Provenance: each value below was estimated by a machine-learned model emulating the named method, and none was calculated or measured. Some random noise has been added.

If surrogate DFT (r2SCAN) is used for the F_i defect at the interface of Rh₂Si (Co2Si type) on silicon (111) (remark: an idealized interface), the resulting interface segregation energy (referenced to the dopant inside the semiconductor, negative if the best interface site attracts it) is -1.06 eV.
In surrogate hybrid DFT (HSE06), the E<sub>bind</sub> (positive means attraction) for neutral pair from neutral constituents associated with a vacancy of O next to Ni on Ti's site in anatase TiO2 (I41/amd) is 3.5 eV.
In surrogate hybrid DFT (HSE06), the complex binding energy (neutral pair from neutral constituents, positive means attraction) associated with Sb on Se's site next to Te on Se's site in 2H-WSe2 (P63/mmc) is about 0.6 eV.
Evaluating the relaxed separation work for the titanium nitride (001)/titanium disilicide (111) (C49 structure) junction incorporating a sheet density of 4.4e14 H atoms per cm² (remark: not checked against measurements) with surrogate DFT (r2SCAN) gives about 0.4 J/m².
Property: Eb (neutral pair from neutral constituents, positive if bound); system: the complex formed by an interstitial platinum atom and an iron-on-molybdenum substitution in 2H-MoS2; surrogate hybrid DFT (HSE06) value: 1.23 eV.
Result for a nearest-neighbor W<sub>Si</sub>–Au<sub>i</sub> pair in Si, surrogate hybrid DFT (HSE06) level, E<sub>b</sub> (energy cost of separating the pair) for neutral defects: 2.76 eV.
With surrogate hybrid DFT (HSE06), the association energy (neutral defects, energy cost of separating the pair) for the Pt(Si)-Ni(Si) complex in zinc blende Si0.5Ge0.5 (F-43m, an ordered alloy) is about 0.3 eV.
Modelling the gallium (010)/thorium dioxide (110) (fluorite structure) interface after the addition of O at 7.2 atoms per nm² (remark: this method failed a lab check: a work of adhesion's change between two substrates) with surrogate r²SCAN+rVV10, one finds that the separation energy per unit area (after relaxation, impurity kept on the side that minimizes the energy) is 1.5 J/m².
For the Mn interstitial at the boundary between SiGe (110) and a film of Hf₅Ge₃ (Mn5Si3 type) (remark: an idealized interface), the interfacial dopant segregation energy expected from surrogate DFT (r2SCAN) is about -1.9 eV.
System: a vacancy–Br defect pair (V_Si–Br_Si) in diamond cubic elemental silicon; functional: surrogate hybrid DFT (HSE06); association energy (positive means attraction) for neutral pair from neutral constituents: 2.95 eV.
Note on an interstitial Cr atom at the junction of a-Sc₀.₈Y₀.₂O₁.₅ and silicon (100) (remark: an idealized interface; a learned potential made the glass): dopant segregation energy (positive if the dopant prefers the semiconductor interior to every interface site) with surrogate DFT (r2SCAN) is about -0.10 eV.
Within surrogate hybrid DFT (HSE06), the Eb for neutral pair from neutral constituents (positive if bound) for the Ag–Zn complex (Ag_i–Zn_i) in wurtzite GaN (P63mc) comes to about 1.8 eV.
With the surrogate hybrid DFT (HSE06) functional, the binding energy (neutral defects, positive = bound) for Cl on N's site next to interstitial W in BN (F-43m) works out to about 1.3 eV.
Within surrogate DFT (r2SCAN), the interfacial work of separation (both surfaces relaxed, impurity retained by the one that binds it more strongly) for the nickel monoaluminide (110)/lanthanum scandate (100) (orthorhombic perovskite structure) stack with 8.7e14 Mn atoms per square centimetre between the layers (remark: not checked against measurements) comes to 1.5 J/m².
For the cobalt (0001)/Al-terminated Ti₂AlC (0001) (211 MAX structure) stack with 1/4 ML of Al between the layers (remark: not checked against measurements), the relaxed separation energy per unit area at the surrogate DFT (r2SCAN) level of theory is 3.6 J/m².
